formula, space group, functional, centroid of the phonon DOS [cm-1]
Ti2RuIr2GeSi, "I2_12_12_1, no. 24", ML-r2SCAN, 216